Task: estimate the ML-DFT-r2SCAN result for ScNi6Si6 in Pmm2.
Answer: G 91 GPa